β-In0.25Ga1.75O3/β-Al0.25In0.25Y1.5O3 on β-In0.5Ga1.5O3(001) by an ML model of a dielectric-dependent hybrid+SOC (remark: this method failed a lab check) → CBO (β-Al₀.₂₅In₀.₂₅Y₁.₅O₃ − β-In₀.₂₅Ga₁.₇₅O₃) 1.7 eV
β-AlGaO₃/β-(In₀.₁₂₅Ga₀.₈₇₅)₂O₃ heterojunction, (2̄01) orientation, at the in-plane lattice constant of β-AlGaO₃ by an ML model of a dielectric-dependent hybrid+SOC (remark: this method failed a lab check) → CBO (β-In₀.₂₅Ga₁.₇₅O₃ − β-AlGaO₃) -1.0 eV
SrZr₀.₂₅Hf₀.₇₅O₃/PbHfO₃ heterojunction, (001) orientation, at the in-plane lattice constant of PbHf₀.₂₅Ti₀.₇₅O₃ by an ML model of a dielectric-dependent hybrid+SOC (remark: this method failed a lab check) → CBO (PbHfO₃ − SrZr₀.₂₅Hf₀.₇₅O₃) -1.6 eV
Ba₀.₅Pb₀.₅TiO₃/BaSnO₃ heterojunction, (001) orientation, at the in-plane lattice constant of KTa₀.₅Nb₀.₅O₃ by an ML model of a dielectric-dependent hybrid+SOC (remark: this method failed a lab check) → CBO (BaSnO₃ − Ba₀.₅Pb₀.₅TiO₃) -0.3 eV
β-(In₀.₂₅Ga₀.₇₅)₂O₃/β-Al₀.₅In₀.₅GaO₃ heterojunction, (001) orientation, at the in-plane lattice constant of β-Al₁.₅In₀.₅O₃ by an ML model of a dielectric-dependent hybrid+SOC (remark: this method failed a lab check) → CBO (β-Al₀.₅In₀.₅GaO₃ − β-In₀.₅Ga₁.₅O₃) 0.3 eV
NaTa₀.₅Sb₀.₅O₃/BaTiO₃ heterojunction, (001) orientation, at the in-plane lattice constant of SrTiO₃ by an ML model of a dielectric-dependent hybrid+SOC (remark: this method failed a lab check) → CBO (BaTiO₃ − NaTa₀.₅Sb₀.₅O₃) -1.2 eV
K₀.₅Na₀.₅Ta₀.₇₅Nb₀.₂₅O₃/Ca₀.₅Pb₀.₅ZrO₃ heterojunction, (001) orientation, at the in-plane lattice constant of KNbO₃ by an ML model of a dielectric-dependent hybrid+SOC (remark: this method failed a lab check) → CBO (Ca₀.₅Pb₀.₅ZrO₃ − K₀.₅Na₀.₅Ta₀.₇₅Nb₀.₂₅O₃) 1.9 eV
β-Ga₂O₃/β-(Al₀.₆₂₅Ga₀.₃₇₅)₂O₃ heterojunction, (010) orientation, at the in-plane lattice constant of β-Al₀.₇₅In₀.₅Ga₀.₇₅O₃ by an ML model of a dielectric-dependent hybrid+SOC (remark: this method failed a lab check) → CBO (β-Al₁.₂₅Ga₀.₇₅O₃ − β-Ga₂O₃) 1.2 eV
PbSnO₃/CaHf₀.₂₅Sn₀.₇₅O₃ heterojunction, (001) orientation, at the in-plane lattice constant of SrHf₀.₇₅Ti₀.₂₅O₃ by an ML model of a dielectric-dependent hybrid+SOC (remark: this method failed a lab check) → CBO (CaHf₀.₂₅Sn₀.₇₅O₃ − PbSnO₃) 1.2 eV
K₀.₅Na₀.₅TaO₃/BiAl₀.₂₅Sc₀.₇₅O₃ heterojunction, (001) orientation, at the in-plane lattice constant of SrHfO₃ by an ML model of a dielectric-dependent hybrid+SOC (remark: this method failed a lab check) → CBO (BiAl₀.₂₅Sc₀.₇₅O₃ − K₀.₅Na₀.₅TaO₃) 0.3 eV
KNbO3/LaAl0.5Sc0.5O3 on PbHfO3(001) by an ML model of a dielectric-dependent hybrid+SOC (remark: this method failed a lab check) → CBO (LaAl₀.₅Sc₀.₅O₃ − KNbO₃) 3.1 eV
PbZr0.25Ti0.75O3/Na0.5Ag0.5TaO3 on SrTiO3(001) by an ML model of a dielectric-dependent hybrid+SOC (remark: this method failed a lab check) → CBO (Na₀.₅Ag₀.₅TaO₃ − PbZr₀.₂₅Ti₀.₇₅O₃) 0.4 eV
β-Al₀.₂₅In₀.₂₅Ga₁.₅O₃/β-(In₀.₁₂₅Ga₀.₈₇₅)₂O₃ heterojunction, (2̄01) orientation, at the in-plane lattice constant of β-Al₀.₂₅In₀.₅Ga₁.₂₅O₃ by an ML model of a dielectric-dependent hybrid+SOC (remark: this method failed a lab check) → CBO (β-In₀.₂₅Ga₁.₇₅O₃ − β-Al₀.₂₅In₀.₂₅Ga₁.₅O₃) -0.1 eV
β-(Al₀.₆₂₅Ga₀.₃₇₅)₂O₃/β-Al₀.₅In₀.₂₅Ga₁.₂₅O₃ heterojunction, (2̄01) orientation, at the in-plane lattice constant of β-Ga₂O₃ by an ML model of a dielectric-dependent hybrid+SOC (remark: this method failed a lab check) → CBO (β-Al₀.₅In₀.₂₅Ga₁.₂₅O₃ − β-Al₁.₂₅Ga₀.₇₅O₃) -0.8 eV
K₀.₅Ag₀.₅SbO₃/KTaO₃ heterojunction, (001) orientation, at the in-plane lattice constant of KTa₀.₂₅Nb₀.₇₅O₃ by an ML model of a dielectric-dependent hybrid+SOC (remark: this method failed a lab check) → CBO (KTaO₃ − K₀.₅Ag₀.₅SbO₃) 2.1 eV
KNbO₃/AgNbO₃ heterojunction, (001) orientation, at the in-plane lattice constant of YGa₀.₂₅Lu₀.₇₅O₃ by an ML model of a dielectric-dependent hybrid+SOC (remark: this method failed a lab check) → CBO (AgNbO₃ − KNbO₃) 0.0 eV
Y₀.₅Bi₀.₅InO₃/YScO₃ heterojunction, (001) orientation, at the in-plane lattice constant of NdGaO₃ by an ML model of a dielectric-dependent hybrid+SOC (remark: this method failed a lab check) → CBO (YScO₃ − Y₀.₅Bi₀.₅InO₃) 1.8 eV
PbTiO3/Sr0.5Pb0.5HfO3 on CaHfO3(001) by an ML model of a dielectric-dependent hybrid+SOC (remark: this method failed a lab check) → CBO (Sr₀.₅Pb₀.₅HfO₃ − PbTiO₃) 1.5 eV
PbTiO₃/SrZr₀.₇₅Ti₀.₂₅O₃ heterojunction, (001) orientation, at the in-plane lattice constant of LaGaO₃ by an ML model of a dielectric-dependent hybrid+SOC (remark: this method failed a lab check) → CBO (SrZr₀.₇₅Ti₀.₂₅O₃ − PbTiO₃) 1.0 eV
β-AlInO₃/β-(Al₀.₃₇₅Ga₀.₆₂₅)₂O₃ heterojunction, (001) orientation, at the in-plane lattice constant of β-Al₁.₂₅In₀.₂₅Ga₀.₅O₃ by an ML model of a dielectric-dependent hybrid+SOC (remark: this method failed a lab check) → CBO (β-Al₀.₇₅Ga₁.₂₅O₃ − β-AlInO₃) 0.6 eV
SrSnO₃/LaGa₀.₇₅In₀.₂₅O₃ heterojunction, (001) orientation, at the in-plane lattice constant of LaScO₃ by an ML model of a dielectric-dependent hybrid+SOC (remark: this method failed a lab check) → CBO (LaGa₀.₇₅In₀.₂₅O₃ − SrSnO₃) 1.6 eV
SrZr₀.₇₅Hf₀.₂₅O₃/La₀.₅Y₀.₅LuO₃ heterojunction, (001) orientation, at the in-plane lattice constant of PbSnO₃ by an ML model of a dielectric-dependent hybrid+SOC (remark: this method failed a lab check) → CBO (La₀.₅Y₀.₅LuO₃ − SrZr₀.₇₅Hf₀.₂₅O₃) 1.4 eV
β-Al₀.₅In₀.₂₅Ga₁.₂₅O₃/β-(Al₀.₂₅Ga₀.₇₅)₂O₃ heterojunction, (010) orientation, at the in-plane lattice constant of β-Al₀.₅Ga₁.₅O₃ by an ML model of a dielectric-dependent hybrid+SOC (remark: this method failed a lab check) → CBO (β-Al₀.₅Ga₁.₅O₃ − β-Al₀.₅In₀.₂₅Ga₁.₂₅O₃) 0.3 eV
LaGaO₃/LaScO₃ heterojunction, (001) orientation, at the in-plane lattice constant of BaZr₀.₅Sn₀.₅O₃ by an ML model of a dielectric-dependent hybrid+SOC (remark: this method failed a lab check) → CBO (LaScO₃ − LaGaO₃) 0.9 eV
AgTaO₃/KTa₀.₂₅Sb₀.₇₅O₃ heterojunction, (001) orientation, at the in-plane lattice constant of SrTiO₃ by an ML model of a dielectric-dependent hybrid+SOC (remark: this method failed a lab check) → CBO (KTa₀.₂₅Sb₀.₇₅O₃ − AgTaO₃) -0.9 eV
β-Al₀.₇₅In₀.₅Ga₀.₇₅O₃/β-(Al₀.₁₂₅Ga₀.₈₇₅)₂O₃ heterojunction, (2̄01) orientation, at the in-plane lattice constant of β-Al₀.₇₅Ga₁.₂₅O₃ by an ML model of a dielectric-dependent hybrid+SOC (remark: this method failed a lab check) → CBO (β-Al₀.₂₅Ga₁.₇₅O₃ − β-Al₀.₇₅In₀.₅Ga₀.₇₅O₃) 0.1 eV
β-(Al₀.₃₇₅Ga₀.₆₂₅)₂O₃/β-Al₀.₅In₀.₅GaO₃ heterojunction, (001) orientation, at the in-plane lattice constant of β-Al₁.₂₅Ga₀.₇₅O₃ by an ML model of a dielectric-dependent hybrid+SOC (remark: this method failed a lab check) → CBO (β-Al₀.₅In₀.₅GaO₃ − β-Al₀.₇₅Ga₁.₂₅O₃) -0.9 eV
AgTaO₃/LaGaO₃ heterojunction, (001) orientation, at the in-plane lattice constant of SrTiO₃ by an ML model of a dielectric-dependent hybrid+SOC (remark: this method failed a lab check) → CBO (LaGaO₃ − AgTaO₃) 1.8 eV
Ba0.5Ca0.5TiO3/Ba0.5Pb0.5TiO3 on K0.5Ag0.5Ta0.75Sb0.25O3(001) by an ML model of a dielectric-dependent hybrid+SOC (remark: this method failed a lab check) → CBO (Ba₀.₅Pb₀.₅TiO₃ − Ba₀.₅Ca₀.₅TiO₃) 0.0 eV
KTaO₃/SrZr₀.₂₅Sn₀.₇₅O₃ heterojunction, (001) orientation, at the in-plane lattice constant of Sr₀.₅Pb₀.₅Hf₀.₇₅Ge₀.₂₅O₃ by an ML model of a dielectric-dependent hybrid+SOC (remark: this method failed a lab check) → CBO (SrZr₀.₂₅Sn₀.₇₅O₃ − KTaO₃) 1.3 eV
CaSnO₃/La₀.₅Y₀.₅Sc₀.₅In₀.₅O₃ heterojunction, (001) orientation, at the in-plane lattice constant of LaScO₃ by an ML model of a dielectric-dependent hybrid+SOC (remark: this method failed a lab check) → CBO (La₀.₅Y₀.₅Sc₀.₅In₀.₅O₃ − CaSnO₃) 2.5 eV
β-Al₀.₅In₀.₂₅Ga₁.₂₅O₃/β-(Al₀.₂₅Ga₀.₇₅)₂O₃ heterojunction, (2̄01) orientation, at the in-plane lattice constant of β-Al₀.₅In₀.₅GaO₃ by an ML model of a dielectric-dependent hybrid+SOC (remark: this method failed a lab check) → CBO (β-Al₀.₅Ga₁.₅O₃ − β-Al₀.₅In₀.₂₅Ga₁.₂₅O₃) 0.0 eV